# Properties predicted by machine learning for known or invented materials

ML-HSE06 gives KNaMnGe4O10 (space group P-1, No. 2) an electronic polarisability of 20.9 Å³ per formula unit.
ML-r²SCAN+U gives RbMnHP3O10 (space group C2/c, No. 15) a distance to the next valence band of its spin of 0.071 eV.
ML-r2SCAN gives a BaGeO2S(131) slab (space group Cmcm, No. 63) a predicted gap at face of 2.95 eV.
ML-r²SCAN+rVV10 predicts that KP2H8NO8 (space group P21/c) has a predicted gap slope with log volume of -4.03 eV.